Properties predicted by machine learning for materials that may not exist.

arsenic(01-12)–ML MoSi2N4 interface / ML-r2SCAN+rVV10 / unrelaxed interfacial cleavage energy: 0.32 J/m^2